Formula & Space group & Theory & Remark & Result \\
\hline
orthorhombic B3 Be4 Co2 Ni2 Y2 & Cmcm & ML-r²SCAN & - & formation energy from the elements -0.40 eV/atom \\
interface between P$_{0.6}$Zr$_{0.4}$O$_{2.3}$ and 4H-SiC & - & ML-r²SCAN with hybrid band edges & a learned potential made the glass; this method failed a lab check & conduction-edge offset (barrier for electrons) 2.52 eV \\
amorphous Si64Sc36 oxynitride with 14% N & - & an ML model of a learned potential & - & ρ 2.84 g/cc \\
Yb(100) deposited on cubic La$_2$O$_3$(110) & - & ML-r²SCAN+rVV10 & this method failed a lab check & work of separation (WoS) 1.44 J/m² \\